ML-r2SCAN predicts that La₇DyFe₄Pd₂₄ in No. 6 has a resistivity at 300 K of 50 μΩ cm.
ML-RPBE gives a (011̄2)-oriented Ni₃Sn₂Pd₉Au₂ surface in No. 156 an adsorption energy of H by RPBE of -0.37 eV.